Cs3ZrF7 (Cm) by ML-r2SCAN meta-GGA → Debye temperature 180 K
Ca6Mg3Zn2CrNi14 (P4/mmm) by ML-r2SCAN meta-GGA → reflectance (450 nm) 50.5 %
HfGeTe4 (Cmc21) by ML-r2SCAN+SOC → r2SCAN gap with the coupling 0.37 eV
Al3PdIn4 (Pm) by ML-r2SCAN meta-GGA → rms Fermi velocity 9.7 ×10⁵ m/s
Si2SeO4(VO4)2 (Pbcn), (100) facet by ML-r2SCAN meta-GGA → filled surface states above valence top 0.457 eV
CuAu2F8 (P2_1/c) by ML-r2SCAN meta-GGA → isochoric specific heat at 298 K 0.377 J/(g K)
CuCo2F8 (P2_1/c), at 300 K by ML-r2SCAN meta-GGA → heat capacity weighted anharmonic linewidth percent of frequency 3.62
WC (P-6m2) by ML-r2SCAN meta-GGA → vibrational free energy (100 K) 78.4 meV/atom
ZnSiSbAs (Cc) by ML-r2SCAN+SOC → valence spin splitting 14.35 meV
LiLuHg2O4 (I-42m) by ML-r2SCAN shifted to the HSE06 gap → estimated onset above band gap 0.273 eV
La3Mg2AgZn2In (Amm2) by ML-r2SCAN meta-GGA → elastic constant (C66) 36.4 GPa
AgTeO4 (P2_1/c) by ML-PBEsol+U → refractive index 3.22
Zn4FeAu (C2/c) by ML-r2SCAN meta-GGA → net moment 0.001 μB/atom
W3CrPt8 (Fmmm) by ML-r2SCAN meta-GGA → elastic constant (C11) 472 GPa
La2Al2PdS8 (Cmc2_1) by ML-r2SCAN meta-GGA → largest longitudinal d 11.2 pC/N
La4RhIn12 (Im-3m) by ML-r2SCAN meta-GGA → plasmonic quality −ε1/ε2 at 633 nm 0.36
Rb2AsOF5 (I4mm) by ML-r2SCAN meta-GGA → distance to the next conduction band 3.64 eV
LaZr5Ir6 (C2/m) by ML-r2SCAN meta-GGA → daylight through a 10 nm film 21.5 %
Er3In2Sn20Mo18Pd2 (P3_121) by ML-r2SCAN meta-GGA → interband ε2 (5 eV) 12.7
RbBF4 (Cmcm) by ML-HSE06 hybrid DFT → estimated least direct gap 9.52 eV
CuMgSi2O6 (C2/c) by ML-r2SCANh → volume 10.4 Å³/atom
KCa3V6GaMo2O26 (C2/m) by ML-r2SCAN meta-GGA → minimum lattice thermal conductivity 1.00 W/(m K)
Ga2MoF9 (R-3m) by ML-r2SCAN+U and HSE06 → strongest infrared line's intensity 1502 km/mol
CsLi4AlO4 (P21/c) by ML-r2SCAN meta-GGA → longitudinal sound speed 5.75 km/s